Neither calculated nor measured, every value below is a machine-learned model's estimate of what the named method would find. Some random noise has been added.

Entry for Pd at an interstitial site adjacent to Sb occupying one Te site in zinc-blende ZnTe: surrogate HSE06 neutral-pair binding energy = about 1.88 eV.
Surrogate r2SCAN interface segregation energy (referenced to the dopant inside the semiconductor, negative if the best interface site attracts it) for the Ga_Si substitutional defect at the plane of contact between ZrSi and Si(110) (remark: an idealized interface): -1.08 eV.
The surrogate r2SCAN result for the bulk-to-interface transfer energy (dopant energy at the best interface site minus that in the semiconductor) of interstitial Li at the buried interface of HfGe-covered Si(001) (remark: an idealized interface) is about -1.2 eV.
Using surrogate HSE06, we find that the pair binding energy (neutral charge states, negative if unbound) for P at a site normally held by Si in the first coordination shell of substitutional Y on the Ge site in SiGe, ordered as zinc blende (the real alloy is random) is 2.01 eV.
The short answer is that the surrogate r2SCAN+rVV10 work of separation (relaxed, with the impurity staying on whichever surface gives the lower energy) for C-ended tungsten carbide-type WC(0001) covered first with Cl at a dose of 6.3e14 cm^-2 and then with Ca(111) (remark: this method has passed no lab check, and failed one on pairs that react) is 4.1 J/m2.
In surrogate HSE06, the binding energy (drop in energy from two distant neutral defects to one neutral pair) associated with a single Be atom replacing Zn adjacent to substitutional Cu on the Zn site in zinc-blende ZnS is 0.8 eV.
With surrogate r2SCAN, the dopant segregation energy for substitutional As at the boundary between Ge(001) and a film of Ir (remark: an idealized interface) is -1.3 eV.
The table lists the surrogate HSE06 defect binding energy (pair and separate parts all uncharged, positive means bound) for the nearest-neighbour configuration of O at an interstitial site and one Na atom in an interstitial position in rutile GeO2 as 1.54 eV.
Property: trapping energy (energy released when the neutral cluster binds one more neutral interstitial); system: a single S interstitial bound to a vacancy whose nearest neighbours include one Sb in silicon; surrogate HSE06 value: about 4.0 eV.
